Crystal & Space group & Method & Result \\
\hline
CaLa2S4 & Pnma & ML-DFT-r2SCAN & largest phonon band gap 8 1/cm \\
Be$_5$Ca$_4$Y & P4/mmm, tetragonal & ML-DFT-r2SCAN & ħω_p (intraband, unscreened) 4.24 eV \\
BaMgTe$_2$ & P6$_3$/mmc, hexagonal & ML-r2SCAN+rVV10 & conduction-band density-of-states effective mass 0.92 m_0 \\
RbH$_{27}$C$_{14}$N$_{12}$O$_{18}$ & P2$_1$, monoclinic & ML-r2SCAN+rVV10 shifted to the HSE06 gap & predicted optical absorption onset relative to E$_g$ 0.049 eV \\
Ag$_5$AlBa$_2$Mg$_3$Sn & Pm, monoclinic & ML-DFT-r2SCAN & V/N 25.0 Å3/atom \\
H$_3$NiSc & Cmcm, orthorhombic & ML-DFT-r2SCAN & net magnetic moment μ 0.000 μB per atom \\
Tb7Sc2CoNi28As15 & P42/mnm & ML-DFT-r2SCAN & elastic constant C$_{44}$ 70.5 GPa \\
CuLuMgSe$_3$ & Cmcm, orthorhombic & ML-r2SCAN+rVV10 & cohesive energy 4.49 eV atom⁻¹ \\